Compound & Space group & System & Functional & Remark & Result \\
\hline
Si$_{0.375}$Ge$_{0.5}$Sn$_{0.125}$/Ge$_{0.9375}$Sn$_{0.0625}$ heterojunction grown on Si$_{0.25}$Ge$_{0.75}$(001) & - & - & ML-HSE06 + SOC & this method failed a lab check & valence band offset E$_v$(Si$_{0.375}$Ge$_{0.5}$Sn$_{0.125}$) − E$_v$(Ge$_{0.9375}$Sn$_{0.0625}$) -0.2 eV \\
Ba$_3$AlP$_3$ & Cmce & - & ML-r²SCAN and r²SCAN+rVV10 & - & ε(0) 19 \\
BZr$_2$Te$_4$ & P2/m & - & ML-r²SCAN+rVV10 & - & plasma frequency 2.6 eV \\
a-La$_{0.8}$In$_{0.2}$O$_{1.5}$ in contact with single-layer MoS$_2$ & - & - & ML-r²SCAN with hybrid band edges & a learned potential made the glass; this method failed a lab check & electron barrier height 3.2 eV \\
BaLa(O$_2$)$_2$ & C2/m & (100) surface plane & ML-RPBE & - & OH adsorption energy (RPBE) 0.9 eV \\
BaAgTeF & P4/nmm & hydrogen interstitial defect, optimal growth conditions for forming the defect & ML-r²SCAN with HSE06 band edges & further charges may be stable & defect formation energy at mid-gap 2.1 eV \\
2L-Pt$_3$RhSe$_8$ & - & - & ML-r²SCAN+rVV10 & this method failed a lab check & W$_{sep}$ 0.44 J m⁻² \\
Mg$_7$SiN$_6$ & P4$_2$/nnm & - & ML-r2SCAN meta-GGA & - & electronic part of the relative permittivity at the r²SCAN level 4.8 \\
Fm-3m Cu(111) on P41212 TeO2(110) & - & - & ML-r²SCAN+rVV10 & this method failed a lab check & ideal work of separation 0.8 J m⁻² \\
LiTlSrO$_3$ & P2$_1$/m & - & ML-HSE06 hybrid DFT & - & estimated VBM–CBM gap 2.5 eV \\
trigonal SrZn$_2$P$_2$(0001)/orthorhombic CaMnO$_3$(010) & - & - & ML-r²SCAN+rVV10 with HSE06 band edges & - & valence band offset E$_v$(SrZn$_2$P$_2$) − E$_v$(CaMnO$_3$) 1.7 eV \\
SiPF7 & P213 & (210) surface & ML-r2SCAN meta-GGA & - & IP 8.2 eV \\